Neural-network predictions for possibly hypothetical materials

amorphous Ga52Se31Zn17 oxide was studied in ML-r2SCAN (remark: a learned potential made the glass), where its static relative permittivity εr equals 10.